Estimates, from a fitted model

Table. ML-estimated band gap [electron-volts].
TlRb₂SCl₉ = 2.97
VLaS₄ = 1.59
Ge₀.₉₅Mn₀.₀₅O₂ = 4.04
Nd₀.₈Sm₀.₂CrO₃ = 3.03
Cs₂SnI₄.₈₂Cl₁.₁₈ = 1.55
Tb₀.₉₄Eu₀.₀₆P₄HO₁₂ = 7.54
MgKN = 1.84
Ar0.75Bi0.25 = 3.35